{"formula": "AlAs/Al₀.₀₆₂₅Ga₀.₉₃₇₅As heterojunction on InP(001)", "xc": "ML-HSE06 + spin-orbit coupling", "estimated band gap of the first layer [eV]": 1.66}
{"formula": "In₀.₁₈₇₅Ga₀.₈₁₂₅P/AlAs₀.₁₂₅P₀.₈₇₅ heterojunction on GaAs(001)", "xc": "ML-HSE06 + spin-orbit coupling", "estimated band gap of the first layer [eV]": 1.85}
{"formula": "In0.3125Ga0.6875As0.125Sb0.875/In0.625Ga0.375As0.5P0.5 on In0.25Ga0.75Sb(001)", "xc": "ML-HSE06 + spin-orbit coupling", "estimated band gap of the first layer [eV]": 0.232}
{"formula": "In₀.₀₆₂₅Al₀.₀₆₂₅Ga₀.₈₇₅Sb/In₀.₅Al₀.₅P heterojunction on GaAs(001)", "xc": "ML-HSE06 + spin-orbit coupling", "estimated band gap of the first layer [eV]": 0.440}
{"formula": "Zn₀.₅₆₂₅Cd₀.₄₃₇₅S₀.₁₂₅Se₀.₈₇₅/In₀.₂₅Al₀.₇₅As₀.₁₈₇₅Sb₀.₈₁₂₅ heterojunction on InP(001)", "xc": "ML-HSE06 + spin-orbit coupling", "estimated band gap of the first layer [eV]": 1.79}
{"formula": "InAs/In₀.₇₅Al₀.₁₈₇₅Ga₀.₀₆₂₅As heterojunction on In₀.₁₂₅Ga₀.₈₇₅As(001)", "xc": "ML-HSE06 + spin-orbit coupling", "estimated band gap of the first layer [eV]": 0.341}
{"formula": "In0.6875Ga0.3125As/AlAs0.625P0.375 on InP(001)", "xc": "ML-HSE06 + spin-orbit coupling", "estimated band gap of the first layer [eV]": 0.478}
{"formula": "In₀.₁₈₇₅Ga₀.₈₁₂₅As₀.₉₃₇₅P₀.₀₆₂₅/Al₀.₆₈₇₅Ga₀.₃₁₂₅As heterojunction on GaAs(001)", "xc": "ML-HSE06 + spin-orbit coupling", "estimated band gap of the first layer [eV]": 1.10}
{"formula": "In₀.₁₈₇₅Al₀.₈₁₂₅N/GaN heterojunction on Cd₀.₂₅Zn₀.₇₅O(0001)", "xc": "ML-HSE06 + spin-orbit coupling", "estimated band gap of the first layer [eV]": 3.50}
{"formula": "AlAs/In0.125Ga0.875As0.875Sb0.125 on In0.0625Ga0.9375P(001)", "xc": "ML-HSE06 + spin-orbit coupling", "estimated band gap of the first layer [eV]": 1.65}
{"formula": "GaAs/In₀.₅Al₀.₅P heterojunction on InP(001)", "xc": "ML-HSE06 + spin-orbit coupling", "estimated band gap of the first layer [eV]": 0.65}
{"formula": "Al0.1875Ga0.8125As0.25Sb0.75/GaSb on GaSb(001)", "xc": "ML-HSE06 + spin-orbit coupling", "estimated band gap of the first layer [eV]": 0.57}
{"formula": "In₀.₉₃₇₅Ga₀.₀₆₂₅As/In₀.₅Ga₀.₅As heterojunction on In₀.₂₅Ga₀.₇₅As(001)", "xc": "ML-HSE06 + spin-orbit coupling", "estimated band gap of the first layer [eV]": 0.345}
{"formula": "In₀.₆₈₇₅Ga₀.₃₁₂₅As/In₀.₂₅Ga₀.₇₅Sb heterojunction on GaSb(001)", "xc": "ML-HSE06 + spin-orbit coupling", "estimated band gap of the first layer [eV]": 0.227}
{"formula": "Al₀.₆₈₇₅Ga₀.₃₁₂₅As/In₀.₈₇₅Al₀.₁₂₅As₀.₅₆₂₅P₀.₄₃₇₅ heterojunction on InP(001)", "xc": "ML-HSE06 + spin-orbit coupling", "estimated band gap of the first layer [eV]": 1.56}
{"formula": "In0.6875Al0.3125As0.5625P0.4375/Cd0.6875Mg0.3125S0.75Te0.25 on InP(110)", "xc": "ML-HSE06 + spin-orbit coupling", "estimated band gap of the first layer [eV]": 1.39}